Estimated by a model fitted to DFT

zinc-blende gallium(III) antimonide [F-43m], F diffusing interstitially, q = -1 | ML-predicted HSE06 | migration barrier: 0.96 eV
corundum aluminum(III) oxide [R-3c], Mo diffusing interstitially, q = +6 | ML-predicted r2SCAN | migration barrier: 4.76 eV